Estimates, from a fitted model

# ML-estimated band gap [eV]
SrCu4O5 | 0.99
Pt0.94Pd0.06Se2 | 0.91
Sr3(TmS3)As | 1.92
Zn0.02Hg0.98InPSe | 0.68
CaZrO0.32S2.68 | 2.32
Rb2SrV2S6 | 1.15
K2Ga(IO3)5 | 3.90
BiSbTeO2 | 0.60
HfO3Sn | 2.76
SnSb2Te3.94Se0.06 | 0.35
Rb2SnCl5.7I0.3 | 3.62
CsPb2Cl1.33Br3.67 | 3.84
K2.9Cs0.1SmCl6 | 6.03
Cs2Sn3Sb2Se0.8S9.2 | 2.08
Cs2KSr0.15Eu0.85Cl6 | 3.03
Sr1.15La0.85FeSbO6 | 1.89
K2GeTe3 | 1.15
Ge(SO3)2 | 5.79
tetragonal PrSbS2O (P4/nmm, tetragonal) | 1.32
Sr2V4(TeO6)3 | 2.53
Al0.4In0.6N | 2.38
orthorhombic Pr2GeO5 (Pbam, orthorhombic) | 4.85
LiScTiS4 | 1.17
Ag2Hg(SiS3)2 (Cc) | 2.40